Every entry in this file is a machine-learned estimate of what the listed functional would return, not a calculated or measured result. Some random noise has been added.

For the interface segregation energy (referenced to the dopant inside the semiconductor, negative if the best interface site attracts it) for the TiPt3/Si(111) interface with one carbon atom in place of a host Si atom (remark: an idealized interface), the ML-DFT (r2SCAN) value is about -0.2 eV.
In the ML-hybrid DFT (HSE06) description of one tantalum atom in an interstitial position added to a vacancy with three Sn on neighbouring lattice sites in silicon (Si), the sequential binding energy (energy with which the preformed neutral cluster holds one further neutral interstitial) is about 1.6 eV.
With the ML-hybrid DFT (HSE06) functional, the binding energy (positive if they attract) (between neutral defects) for the Co-S pair (Co(i)–S(Si)) in zinc-blende SiGe (an ordered alloy) works out to 1.0 eV.
The ML-hybrid DFT (HSE06) result for the total binding energy (neutral cluster relative to all its separate neutral parts, positive if bound) of the Se2MgV complex in diamond-cubic germanium (Fd-3m) is 6.13 eV.
Question: For substitutional Fe complexed with substitutional Hf in silicon, what is the association energy (isolated defects minus complex) for neutral pair from neutral constituents in ML-hybrid DFT (HSE06)? Answer: 1.4 eV.
Within the ML-hybrid DFT (HSE06) approximation, the association energy for neutral defects (energy released on pairing) for the complex formed by an Al-site vacancy and a Be dopant on an Al site in θ-Al₂O₃ (C2/m) takes the value 0.3 eV.
The relaxed adhesion energy (work per area to split the interface, minimized over which surface keeps the impurity) that ML-DFT (r2SCAN) assigns to a layer of In(101) on a substrate of La-ended La2SiO5(010) (X1 oxyorthosilicate structure) with 7.3 carbon atoms per square nanometre sandwiched between them (remark: not checked against measurements) is 0.02 J/m2.
In the case of Ta(110) on HfO2(001) (tetragonal zirconia structure) with nitrogen at an areal density of 11.8 nm^-2 between them (remark: not checked against measurements), the work of separation after relaxation from ML-DFT (r2SCAN) is 0.83 J/m2.
For the complex formed by P at the N position and Sr at the Si position in β-Si3N4 (P63/m), we find the ML-hybrid DFT (HSE06) pairing energy (> 0 is attractive) for neutral pair from neutral constituents to be 2.5 eV.
Method: ML-r2SCAN+rVV10; property: work of separation; structure: the interface between In(101) and Al-ended AlB2(0001) (aluminium diboride structure) containing nitrogen at a coverage of 1/4 ML (remark: this method has passed no lab check, and failed one on pairs that react); value: 0.8 J/m2.
The ML-hybrid DFT (HSE06) functional places the interstitial trapping energy (energy before capture minus energy after, neutral charge states throughout) for the copper interstitial attached to a complex of one vacancy and two Si on adjoining lattice sites in diamond-cubic Ge (Fd-3m) at 3.70 eV.
ML-DFT (r2SCAN) relaxed work of separation for the Zn(0001)/TiSi2(001) (C49 structure) stack with an amount of chlorine equivalent to 0.17 ML between the layers (remark: not checked against measurements): 0.8 J/m2.
With the ML-hybrid DFT (HSE06) functional, the binding energy of the complex (neutral pair from neutral constituents, energy released on pairing) for the Hf-N pair (HfSi–NSi) in diamond cubic Si works out to 2.1 eV.
For a single cobalt interstitial held at a complex of one vacancy and two B on adjoining lattice sites in diamond cubic Si (Fd-3m), the neutral-interstitial binding energy at the ML-hybrid DFT (HSE06) level of theory is 3.0 eV.
In the case of the Pd(111)/Mo2C(101) (ζ-Fe2N structure) boundary decorated with 9.4 atoms of nitrogen per square nanometre (remark: not checked against measurements), the interfacial work of separation (both surfaces relaxed, impurity retained by the one that binds it more strongly) from ML-DFT (r2SCAN) is about 1.6 J/m2.
The ML-DFT (r2SCAN) segregation energy per dopant atom for the Na_i defect at the interface that Ge(111) forms with V3Pt (remark: an idealized interface) is -0.87 eV.
